## a-Si₀.₃₇Sb₀.₁₂Se₀.₅₁
ML-r²SCAN+D3 results
remark: a learned potential made the glass
energy of formation: -0.23 eV atom⁻¹

## amorphous Co59Sc41 oxide
ML-r2SCAN results
remark: a learned potential made the glass
energy of formation: -2.60 eV atom⁻¹

## a-Sc₀.₇₄La₀.₂₁Mg₀.₀₅O₁.₄₇₅
ML-r2SCAN results
remark: a learned potential made the glass
energy of formation: -3.44 eV atom⁻¹

## amorphous Ge31Se52Te17
ML-r²SCAN+D3 results
remark: a learned potential made the glass
energy of formation: -0.12 eV atom⁻¹

## a-Si₀.₁₉Te₀.₁₃Se₀.₆₈
ML-r²SCAN+D3 results
remark: a learned potential made the glass
energy of formation: -0.19 eV atom⁻¹

## a-Si₀.₇₄Sc₀.₂₁Ta₀.₀₅O₁.₉₂
ML-r2SCAN results
remark: a learned potential made the glass
energy of formation: -3.05 eV atom⁻¹

## a-LaSiOxNy (La:Si = 52:48, O:N = 90:10)
ML-r2SCAN results
remark: a learned potential made the glass
energy of formation: -3.19 eV atom⁻¹

## a-SiYScOxNy (Si:Y:Sc = 88:9:3, O:N = 68:32)
ML-r2SCAN results
remark: a learned potential made the glass
energy of formation: -2.32 eV atom⁻¹